A fitted model's guesses for materials that may not exist:

We ran ML-r2SCAN on Ag6AlLi2 (#136) and found that its position of the lowest plasmon resonance is 7.8 eV.
When GeNPdZn (#129) is calculated with ML-r2SCAN, the position of the lowest plasmon resonance is 14.1 eV.
We ran ML-r2SCAN on Zr5ZnAg2 (P63/mmc) and found that its position of the lowest plasmon resonance is 13.9 eV.
When Sc2Ru (P42/mnm) is calculated with ML-r2SCAN, the position of the lowest plasmon resonance is 11.6 eV.
When Cr2GaPt9 (#123) is calculated with ML-r2SCAN, the position of the lowest plasmon resonance is 22.7 eV.
When Co25Pd8Pt12 (P42/n) is calculated with ML-r2SCAN, the position of the lowest plasmon resonance is 18.2 eV.
We ran ML-r2SCAN on Y3In3Al2 (Cmcm) and found that its position of the lowest plasmon resonance is 12.9 eV.
We ran ML-r2SCAN on La4Mg2Ni7Si6W (#115) and found that its position of the lowest plasmon resonance is 15.0 eV.
When PtP (P6/mmm) is calculated with ML-r2SCAN, the position of the lowest plasmon resonance is 19.3 eV.
When Ga4IrNi3Zr2 (#115) is calculated with ML-r2SCAN, the position of the lowest plasmon resonance is 16.2 eV.
When GaNbPd2Si (#129) is calculated with ML-r2SCAN, the position of the lowest plasmon resonance is 17.6 eV.
We ran ML-r2SCAN on C2GaS4Sb (#187) and found that its position of the lowest plasmon resonance is 9.8 eV.
We ran ML-r2SCAN on Si2SrZn6 (#123) and found that its position of the lowest plasmon resonance is 13.3 eV.
We ran ML-r2SCAN on AuZn4Zr (#191) and found that its position of the lowest plasmon resonance is 13.7 eV.
When La3NbRuSb10Y3 (#63) is calculated with ML-r²SCAN+rVV10, the position of the lowest plasmon resonance is 14.9 eV.
When B2CoCr6HfP6 (#51) is calculated with ML-r2SCAN, the position of the lowest plasmon resonance is 21.7 eV.